Compound & Space group & Theory & Result \\
\hline
ClO5Tl3 & No. 63 & ML-DFT (r2SCAN) & estimated gap slope with log volume -1.92 eV \\
BaCd & No. 221 & ML-DFT (r2SCAN) & hydrostatic bulk modulus 22 GPa \\
Mn8Pt7Be & I4/mmm & ML-DFT (r2SCAN) & colour CIELAB (L*) 81.6 \\
Co15P4V & No. 123 & ML-DFT (r2SCAN) & mean interband ε2 from 800 to 2500 nm 48.4 \\